Surrogate-model predictions

Compound & Functional & Remark & Work of separation [J m⁻²] \\
\hline
Fm-3m LuS(100) on F-43m YNiSb(110) & ML-r2SCAN+rVV10 & this method failed a lab check: work of separation & 1.5 \\